Neural-network predictions for materials that may not exist (not simulated directly):

With ML-DFT (r2SCAN), we obtain for the (20$\bar{1}$) facet of Ca$_{3}$ZnAl$_{3}$ (C2/m, #12) a work function of 2.68 eV.
With ML-r2SCAN+U+rVV10, we obtain for K$_{2}$VBr$_{2}$Cl$_{2}$ (Cmmm, #65) a hole effective mass m$_{h}$* of 15.8 m_0.